ML estimates for materials that may not exist

Within ML-r²SCAN with HSE06 band edges, LaZn4 on top of diamond(001) (remark: this method failed a lab check) is found to have a Schottky barrier to the conduction band of 4.37 eV.
Within ML-r²SCAN with HSE06 band edges, TaSn2 on top of 3C-SiC(110) (remark: this method failed a lab check) is found to have a Schottky barrier to the conduction band of 0.49 eV.
Within ML-r²SCAN with HSE06 band edges, Ta3Au on top of gallium nitride (10-10) (remark: this method failed a lab check) is found to have a Schottky barrier to the conduction band of 0.73 eV.
Within ML-r²SCAN with HSE06 band edges, rhodium on top of aluminum nitride (000-1) (remark: this method failed a lab check) is found to have a Schottky barrier to the conduction band of 3.23 eV.
Within ML-r²SCAN with HSE06 band edges, RhIn on H-terminated diamond(110) (remark: this method failed a lab check) is found to have a Schottky barrier to the conduction band of 4.91 eV.
pentaniobium trisilicide on top of 4H-SiC(000-1) was studied in ML-r²SCAN with HSE06 band edges (remark: this method failed a lab check), where its Schottky barrier to the conduction band equals 1.45 eV.
Within ML-r²SCAN with HSE06 band edges, YAu on top of silicon(110) (remark: this method failed a lab check) is found to have a Schottky barrier to the conduction band of 0.40 eV.
Within ML-r²SCAN with HSE06 band edges, HfIr3 on BAs(001) (remark: this method failed a lab check) is found to have a Schottky barrier to the conduction band of 1.25 eV.
Ti3Rh5 on top of AlGaAs2(001) was studied in ML-r²SCAN with HSE06 band edges (remark: this method failed a lab check), where its Schottky barrier to the conduction band equals 0.88 eV.
Within ML-r²SCAN with HSE06 band edges, osmium dioxide on top of gallium arsenide (001) (remark: this method failed a lab check) is found to have a Schottky barrier to the conduction band of 0.78 eV.
Within ML-r²SCAN with HSE06 band edges, NiZn on top of aluminum nitride (10-10) (remark: this method failed a lab check) is found to have a Schottky barrier to the conduction band of 2.96 eV.
TaIr on top of InGaP2(110) was studied in ML-r²SCAN with HSE06 band edges (remark: this method failed a lab check), where its Schottky barrier to the conduction band equals 0.72 eV.
rhodium monotelluride on top of zinc oxide (000-1) was studied in ML-r²SCAN with HSE06 band edges (remark: this method failed a lab check), where its Schottky barrier to the conduction band equals 1.40 eV.
TiNi2Ga on BAs(110) was studied in ML-r²SCAN with HSE06 band edges (remark: this method failed a lab check), where its Schottky barrier to the conduction band equals 1.51 eV.
PdAs2 on c-BN(110) was studied in ML-r²SCAN with HSE06 band edges (remark: this method failed a lab check), where its Schottky barrier to the conduction band equals 2.79 eV.
Within ML-r²SCAN with HSE06 band edges, scandium trialuminide on top of AlGaN2(000-1) (remark: this method failed a lab check) is found to have a Schottky barrier to the conduction band of 1.63 eV.